Machine-learning estimates for known or invented materials

Calculations on Ga₃In₈PdSn₃Sr [Cmcm, orthorhombic] with ML-r²SCAN yield a bulk resistivity at room temperature of 50 μΩ cm.

With ML-r2SCAN+U, we obtain for AlBa₃O₁₂ScSi₃ [Cmcm, orthorhombic] a shear modulus μ of 49 GPa.

Calculations on Te_F in F₂TeZn₂ [I4/mmm, tetragonal] with ML-HSE06 (remark: further charges may be stable) yield a charge-state transition level (+/0) referenced to the VBM of 0.5 eV.

With ML-r²SCAN, we obtain for CuSb(PS4)2 [P-3] a CBM effective mass of 0.6 m0.

With ML-r2SCAN+rVV10, we obtain for 2L-PdCl₂ (remark: this method failed a lab check) a work of adhesion of 0.26 J/m2.

Calculations on PbTiO₃/KNbO₃ on a (001) KTaO₃ substrate with an ML model of a dielectric-dependent hybrid + SOC (remark: this method failed a lab check) yield a ΔEc (KNbO₃ relative to PbTiO₃) of -0.5 eV.

Calculations on Lu₂Se₅Sn [Pnnm, orthorhombic] with ML-HSE06 yield a predicted energy band gap of 1.1 eV.

With ML-r2SCAN with HSE06 band edges, we obtain for TiZn₃ deposited on InAlAs₂ (001) (remark: this method failed a lab check) an n-type Schottky barrier of 0.5 eV.

Calculations on CrS3 [Pc] with ML-r2SCAN and r2SCAN+rVV10 yield an electronic contribution to the dielectric constant of 10.

Calculations on Ag₅Cl₁₂Li₂ [P1̄, triclinic] with ML-HSE06 yield a predicted energy band gap of 1.1 eV.

Calculations on amorphous Ti55La27Si18 oxide with ML-r2SCAN with HSE06's shift (remark: a learned potential made the glass; this method failed a lab check) yield a predicted Tauc-plot optical bandgap of 4.3 eV.

With ML-r2SCAN+rVV10, we obtain for cubic BaSnO₃ (100) with an orthorhombic AlInN₂ (100) [wurtzite (11-20)] overlayer (remark: this method failed a lab check) an interfacial work of separation of 3.2 J/m2.

Calculations on Mn as a dilute alloying solute in Sn [Fd3̄m, cubic] with ML-r²SCAN yield a solution energy relative to the elemental solute of 1.2 eV.

Calculations on BiInLa₄O [Cmcm, orthorhombic] with ML-r2SCAN+rVV10 yield a ħω_p of 2.0 eV.

Calculations on Reᵢ in Ba₂N₄NaRe [P2₁/m, monoclinic] with ML-r2SCAN with HSE06 band edges (remark: further charges may be stable) yield a charge-state transition level (+/0) referenced to the VBM of 2.0 eV.

With ML-r2SCAN+rVV10, we obtain for a-Hf₀.₄₁Al₀.₃₅Si₀.₂₄O₁.₈₂ (remark: a learned potential made the glass) a volumetric mass density of 5.8 g/cc.